Properties predicted by machine learning for materials that may not exist (not calculations):

[ML-r²SCAN] LaPd2Au3 (space group Imm2): fraction of daylight transmitted by a 10-nm-thick film = 21.7 %
[ML-r²SCAN] CrCo3C (space group Pm-3m): fraction of daylight transmitted by a 10-nm-thick film = 19.2 %
[ML-r²SCAN] Y2Sb (space group I4/mmm): fraction of daylight transmitted by a 10-nm-thick film = 43.5 %
[ML-r²SCAN] Mo3PtGaC (space group P213): fraction of daylight transmitted by a 10-nm-thick film = 15.0 %
[ML-r²SCAN] MgZr2Si (space group P4mm): fraction of daylight transmitted by a 10-nm-thick film = 21.7 %
[ML-r²SCAN] PdMn2Cu (space group Fm-3m): fraction of daylight transmitted by a 10-nm-thick film = 35.7 %
[ML-r²SCAN] Ba2ScMg (space group P4mm): fraction of daylight transmitted by a 10-nm-thick film = 39.6 %
[ML-r²SCAN] YAlNb (space group P63/mmc): fraction of daylight transmitted by a 10-nm-thick film = 21.9 %
[ML-r²SCAN] Ca3Ge7Ga4 (space group C2/m): fraction of daylight transmitted by a 10-nm-thick film = 15.6 %
[ML-r²SCAN] La5Ge5Si2 (space group C2/m): fraction of daylight transmitted by a 10-nm-thick film = 26.4 %
[ML-r²SCAN] Sr3Ir2C (space group C2/c): fraction of daylight transmitted by a 10-nm-thick film = 42.5 %
[ML-r²SCAN] Sr2Au4Al3In (space group P-4m2): fraction of daylight transmitted by a 10-nm-thick film = 27.9 %
[ML-r²SCAN] Ga14Re12Si3Ge3C8 (space group P3m1): fraction of daylight transmitted by a 10-nm-thick film = 24.8 %
[ML-r²SCAN] BaPtGe2 (space group Cmcm): fraction of daylight transmitted by a 10-nm-thick film = 37.4 %
[ML-r2SCAN+rVV10] AgBi2GeTe4 (space group P2/m): fraction of daylight transmitted by a 10-nm-thick film = 10.5 %
[ML-r²SCAN] Cr3Ga3Co10C2 (space group Fm-3m): fraction of daylight transmitted by a 10-nm-thick film = 18.5 %